Rough figures, taken from calculations and perturbed at random

{"formula": "monoclinic hafnium dioxide", "case": "yttrium at the hafnium position next to silicon at the hafnium position (Y_Hf–Si_Hf)", "xc": "approximate HSE06 hybrid DFT", "binding energy E_b (neutral pair from neutral constituents, positive means attraction) [eV]": 1.21}
{"formula": "HfSiO4", "sg": "I41/amd", "case": "Ti on Hf's site next to Y on Hf's site", "xc": "approximate HSE06 hybrid DFT", "(0/-) charge transition level above the VBM [eV]": 0.41}
{"formula": "h-boron nitride", "sg": "P63/mmc", "case": "missing boron atom next to beryllium at the boron position (v_B–Be_B)", "xc": "approximate HSE06 hybrid DFT", "remark": "Be_B–v_B(-3) may not be converged; Be_B–v_B can rearrange into a lower defect; v_B can rearrange into a lower defect", "binding energy E_b (Be_B[-] + v_B[2-] -> (Be_B-v_B)[3-], positive means attraction) [eV]": -1.3}
{"formula": "zinc-blende Si0.5Ge0.5", "sg": "F-43m", "case": "missing germanium atom next to antimony at the silicon position (v_Ge–Sb_Si), ordered alloy", "xc": "approximate HSE06 hybrid DFT", "remark": "Sb_Si–v_Ge(0) can rearrange into a lower defect; Sb_Si–v_Ge can rearrange into a lower defect; v_Ge(0) can rearrange into a lower defect", "binding energy E_b (neutral pair from neutral constituents, positive means attraction) [eV]": 2.28}
{"formula": "monoclinic ZrO2", "sg": "P21/c", "case": "Al on Zr's site next to a vacancy of O", "xc": "approximate HSE06 hybrid DFT", "binding energy E_b (Al_Zr[-] + v_O[+] -> (Al_Zr-v_O)[0], positive means attraction) [eV]": 0.77}
{"formula": "zinc-blende ZnSe", "sg": "F-43m", "case": "missing zinc atom next to aluminum at the zinc position (v_Zn–Al_Zn)", "xc": "approximate HSE06 hybrid DFT", "binding energy E_b (neutral pair from neutral constituents, positive means attraction) [eV]": 1.94}
{"formula": "CdTe", "sg": "F-43m", "case": "Sc migration by the vacancy mechanism, zinc-blende, on Cd's site, paired with a vacancy of Cd, charge -1", "xc": "approximate r2SCAN meta-GGA", "energy barrier for three-dimensional migration [eV]": 1.33}
{"formula": "quartz-type germanium oxide", "case": "missing oxygen atom next to silicon at the germanium position (v_O–Si_Ge)", "xc": "approximate HSE06 hybrid DFT", "remark": "Si_Ge–v_O(+2) may not be converged", "binding energy E_b (Fermi level at the host's own trapped hole's level, positive means attraction) [eV]": 0}
{"formula": "calcium difluoride", "sg": "Fm-3m", "case": "hydrogen interstitial next to a missing fluorine atom (H_i–v_F)", "xc": "approximate HSE06 hybrid DFT", "remark": "the atom fills the vacancy", "(2+/0) charge transition level above the VBM [eV]": 4.25}
{"formula": "alpha-quartz silicon dioxide", "case": "fluorine interstitial next to tin at the silicon position (F_i–Sn_Si)", "xc": "approximate HSE06 hybrid DFT", "remark": "Sn_Si–F_i can rearrange into a lower defect; F_i can rearrange into a lower defect", "binding energy E_b (Sn_Si[0] + F_i[0] -> (Sn_Si-F_i)[0], positive means attraction) [eV]": 0.51}
{"formula": "4H-carborundum", "case": "missing carbon atom next to arsenic at the silicon position (v_C–As_Si)", "xc": "approximate HSE06 hybrid DFT", "(+/0) charge transition level above the VBM [eV]": 1.83}
{"formula": "Pt", "sg": "Fm-3m", "case": "Re migration by the vacancy mechanism, fcc, on Pt's site, paired with a vacancy of Pt", "xc": "approximate r2SCAN meta-GGA", "energy barrier for three-dimensional migration [eV]": 3.13}